Machine-learning estimates, not calculations

Calculations on Sn(100)/BiOCl(001) with ML-predicted r²SCAN+rVV10 (remark: this method failed a lab check: a work of adhesion's change between two substrates) yield an ideal work of separation of 0.29 J m-2.